Machine-learning estimates, not calculations

formula & theory & remark & work of separation [J/m²] \\
\hline
AuSn(10$\bar{1}$1) (P6$_3$/mmc) on top of CaO$_2$H$_2$(0001) (P$\bar{3}$m1) & ML-r2SCAN+rVV10 & this method failed a lab check: work of separation & 0.38 \\